ML estimates for real and hypothetical materials (not first-principles results).

ZnAuSr (C2/m)
functional: ML-DFT (r2SCAN)
resistivity ρ at 300 K: 26.6 micro-ohm cm

In$_{2}$Rh$_{3}$Nb (P4/mmm)
functional: ML-DFT (r2SCAN)
resistivity ρ at 300 K: 14.6 micro-ohm cm

AgMgCa$_{4}$Ba$_{2}$ (I4/mcm)
functional: ML-DFT (r2SCAN)
resistivity ρ at 300 K: 66 micro-ohm cm

Fe$_{4}$BBi$_{2}$ (Imma)
functional: ML-DFT (r2SCAN)
resistivity ρ at 300 K: 55 micro-ohm cm